Surrogate-model predictions

NiAl(110)/CaSnO3(001) (orthorhombic perovskite structure) by estimated r2SCAN+rVV10 (remark: this method failed a lab check: a work of adhesion's change between two substrates) -> work of interfacial separation per unit area 2.01 J/m2
Ir(001)/HfSiO4(101) (zircon structure) by estimated r2SCAN+rVV10 (remark: this method failed a lab check: a work of adhesion's change between two substrates) -> work of interfacial separation per unit area 1.83 J/m2
film of Ag2SiO3(010) on MgWO4(010) by estimated r2SCAN+rVV10 -> interface separation energy 0.81 J/m2
Fm-3m Co2MnSn(100) on R-3m PtCoO2(01-12) by estimated r2SCAN+rVV10 -> interface separation energy 3.08 J/m2
film of MgAg(111) on Zr2Ni(101) by estimated r2SCAN+rVV10 -> interface separation energy 2.57 J/m2
Rh(001)/In2O3(11−20) (corundum structure) by estimated r2SCAN+rVV10 (remark: this method failed a lab check: a work of adhesion's change between two substrates) -> work of interfacial separation per unit area 2 J/m2
film of Mo2GaC(10-12) on V5Si3(100) by estimated r2SCAN+rVV10 -> interface separation energy 4.16 J/m2
film of La10Si8O3(10-10) on HfSi2(010) by estimated r2SCAN+rVV10 -> interface separation energy 2.29 J/m2
Pb(111)/MoN(0001) (δ-MoN structure) by estimated r2SCAN+rVV10 (remark: this method has passed no lab check, and failed one on pairs that react) -> work of interfacial separation per unit area 1.38 J/m2
I4/mmm SrGa4(101) on P63/mmc Dy(0001) by estimated r2SCAN+rVV10 -> interface separation energy 2.59 J/m2
film of VN(100) on NiSb2(101) by estimated r2SCAN+rVV10 -> interface separation energy 1.16 J/m2
Y(0001)/Re-terminated ReB2(0001) (rhenium diboride structure) by estimated r2SCAN+rVV10 (remark: this method has passed no lab check, and failed one on pairs that react) -> work of interfacial separation per unit area 3.48 J/m2
film of LaRh2(100) on cubic LaAlO3(100) by estimated r2SCAN+rVV10 (remark: this method failed a lab check: work of separation) -> interface separation energy 2.14 J/m2
Al(111)/OsO2(110) (rutile structure) by estimated r2SCAN+rVV10 (remark: this method has passed no lab check, and failed one on pairs that react) -> work of interfacial separation per unit area 2.81 J/m2
R-3m GeSb2Te4(0001) on I4/mcm KInTe2(100) by estimated r2SCAN+rVV10 -> interface separation energy 0.24 J/m2
film of TiGa3(001) on CuInSe2(103) by estimated r2SCAN+rVV10 (remark: this method failed a lab check: work of separation) -> interface separation energy 1.69 J/m2